Estimated by a model fitted to DFT

Task: estimate the estimated r2SCAN+rVV10 result for F-43m CdS(100) on I-42d CdSnP2(100).
Answer: work of separation 1.8 J/m²

Task: estimate the estimated r2SCAN+rVV10 result for orthorhombic HfTe₅(010) with a hexagonal NbSe₂(0001) overlayer.
Answer: work of separation 0.2 J/m²

Task: estimate the estimated r2SCAN+rVV10 result for cubic Cu₃TaS₄(100) with a tetragonal Y₂BiO₂(001) overlayer (remark: this method failed a lab check: work of separation).
Answer: work of separation 2 J/m²

Task: estimate the estimated r2SCAN+rVV10 result for I41/amd WB(001) on P63/mmc Nb2GaC(0001).
Answer: work of separation 5.6 J/m²